Learned estimates of DFT results for possibly hypothetical materials (not simulated directly).

cubic KTa(BO3)2 in Pa-3, no. 205; ML-hybrid DFT (HSE06); predicted band gap: 5.28 eV